ML-r2SCAN+rVV10 with HSE06 band edges predicts that the Nb(110)/Sc<sub>2</sub>O<sub>3</sub>(110) interface has an electron barrier of 1.50 eV.

ML-r2SCAN+rVV10 with HSE06 band edges gives the Ir(001)/Li<sub>2</sub>SiO<sub>3</sub>(100) interface an electron barrier of 3.63 eV.

ML-r2SCAN+rVV10 with HSE06 band edges gives the Cu(001)/Ta<sub>3</sub>N<sub>5</sub>(110) interface an electron barrier of 0.36 eV.

ML-r2SCAN+rVV10 with HSE06 band edges gives the Os(0001)/BeAl<sub>2</sub>O<sub>4</sub>(101) interface an electron barrier of 4.80 eV.

ML-r2SCAN+rVV10 with HSE06 band edges predicts that the Cu<sub>3</sub>Au(111)/β-gallia-type Ga<sub>2</sub>O<sub>3</sub>(010) interface has an electron barrier of 1.43 eV.

ML-r2SCAN+rVV10 with HSE06 band edges predicts that the Ag(001)/corundum-type Ga<sub>2</sub>O<sub>3</sub>(0001) interface has an electron barrier of 1.72 eV.

ML-r2SCAN+rVV10 with HSE06 band edges predicts that the W(110)/Al-terminated LiAlO<sub>2</sub>(101) interface has an electron barrier of 2.88 eV.

ML-r2SCAN+rVV10 with HSE06 band edges predicts that the NiAl(110)/Zr-terminated CaZrO<sub>3</sub>(010) interface has an electron barrier of 2.13 eV.

ML-r2SCAN+rVV10 with HSE06 band edges predicts that Bi(0001) on YTaO4(010) (M′-fergusonite structure) has an electron barrier of 1.34 eV.

ML-r2SCAN+rVV10 with HSE06 band edges predicts that the Bi(0001)/Ta<sub>3</sub>N<sub>5</sub>(011) interface has an electron barrier of 0.05 eV.

ML-r2SCAN+rVV10 with HSE06 band edges predicts that the Ta(110)/LaInO<sub>3</sub>(100) interface has an electron barrier of 0.65 eV.

ML-r2SCAN+rVV10 with HSE06 band edges gives Ni(111) on NaF(001) (rock salt structure) an electron barrier of 4.02 eV.